Estimated by a model fitted to DFT

formula; method; remark; work of separation [J/m²]
Ni(111) [Fm-3m]/BaAgP(10-10) [P6_3/mmc]; ML-predicted r2SCAN+rVV10; this method failed a lab check: work of separation; 1.9
Ti2GaN(0001) [P6_3/mmc]/NiSb2(110) [Pnnm]; ML-predicted r2SCAN+rVV10; -; 3.97
Pm-3m MgAg(100) on Cmcm HfSi2(001); ML-predicted r2SCAN+rVV10; -; 1.88
ZnO2H2(001) [P2_12_12_1]/BeS(111)B [F-43m]; ML-predicted r2SCAN+rVV10; -; 1.26
Rh(111) [Fm-3m]/Ni3N(11-21) [P6_322]; ML-predicted r2SCAN+rVV10; -; 4.35
NiSi2(111) [Fm-3m]/MoP(10-11) [P-6m2]; ML-predicted r2SCAN+rVV10; -; 2.77
C2/m TaSb2(001) on Fd-3m Si(111); ML-predicted r2SCAN+rVV10; this method failed a lab check: work of separation; 3.09
V3Ge(110) [Pm-3n]/AlF3(10-14) [R-3c]; ML-predicted r2SCAN+rVV10; this method failed a lab check: work of separation; 1.11
ZnTe(110) [F-43m]/GaO2H(100) [Pnma]; ML-predicted r2SCAN+rVV10; -; 0.49
Pm-3m ThTe(110) on R-3m KErTe2(10-14); ML-predicted r2SCAN+rVV10; this method failed a lab check: work of separation; 0.86
Bi(01-15) [R-3m]/BaF2(111) [Fm-3m]; ML-predicted r2SCAN+rVV10; this method failed a lab check: work of separation; 0.21
Rh(100) [Fm-3m]/CaF2(111) [Fm-3m]; ML-predicted r2SCAN+rVV10; this method failed a lab check: work of separation; 0.54